Surrogate-model predictions

| Formula | Method | Remark | Work of interfacial separation [J/m^2] |
|---|---|---|---|
| P-4m2 Si3Ge(110) [diamond structure (100)] on I41/a SrWO4(001) | ML-estimated r2SCAN+rVV10 | - | 1.36 |
| PbFCl-type CaHBr(001)/tetragonal CuInSe2(101) interface | ML-estimated r2SCAN+rVV10 | - | 0.16 |
| tetragonal Ba2OTe(001)/PbFCl-type BaHCl(001) interface | ML-estimated r2SCAN+rVV10 | - | 0.18 |
| P63/mmc Hf(10-10) on C2/c BiVO4(010) | ML-estimated r2SCAN+rVV10 | this method failed a lab check: work of separation | 3.22 |
| cubic ZrIr3(111)/cubic SrPd2(111) interface | ML-estimated r2SCAN+rVV10 | - | 3.14 |
| cubic TaC(100)/hexagonal Zr5Si3(10-10) interface | ML-estimated r2SCAN+rVV10 | - | 3.24 |
| P-3m1 Sb2Te(0001) on I4/m Hf5Te4(110) | ML-estimated r2SCAN+rVV10 | - | 0.57 |
| orthorhombic HfSi(001)/trigonal BaMg2P2(0001) interface | ML-estimated r2SCAN+rVV10 | this method failed a lab check: work of separation | 1.43 |